Task: estimate the ML-r2SCAN+rVV10 shifted to the HSE06 gap result for Li2PbGeO4 in Pmn21.
Answer: maximum theoretical PV efficiency for a 0.5-micrometer-thick absorber (direct absorption only) 0.0 %

Task: estimate the ML-r2SCAN+rVV10 shifted to the HSE06 gap result for C28H24N2O4Fe4 in P-1, triclinic.
Answer: maximum theoretical PV efficiency for a 0.5-micrometer-thick absorber (direct absorption only) 0.3 %

Task: estimate the ML-r2SCAN shifted to the HSE06 gap result for Cs2S3O8(IO3)4 in P-1, triclinic.
Answer: maximum theoretical PV efficiency for a 0.5-micrometer-thick absorber (direct absorption only) 0.0 %

Task: estimate the ML-r2SCAN shifted to the HSE06 gap result for MgBPO5 in P3121, trigonal.
Answer: maximum theoretical PV efficiency for a 0.5-micrometer-thick absorber (direct absorption only) 0.1 %

Q: What does ML-r2SCAN shifted to the HSE06 gap give for Lu2UO6 in Immm, orthorhombic?
A: The maximum theoretical PV efficiency for a 0.5-micrometer-thick absorber (direct absorption only) is 2.1 %.

Q: What does ML-r2SCAN+rVV10 shifted to the HSE06 gap give for RbYMnTe3 in Cmcm, orthorhombic?
A: The maximum theoretical PV efficiency for a 0.5-micrometer-thick absorber (direct absorption only) is 12.7 %.

Q: What does ML-r2SCAN shifted to the HSE06 gap + spin-orbit coupling give for BaCa2Bi2 in P-3m1?
A: The maximum theoretical PV efficiency for a 0.5-micrometer-thick absorber (direct absorption only) is 27.7 %.

Task: estimate the ML-r2SCAN shifted to the HSE06 gap result for TlGdMo2O8 in P-3m1, trigonal.
Answer: maximum theoretical PV efficiency for a 0.5-micrometer-thick absorber (direct absorption only) 0.0 %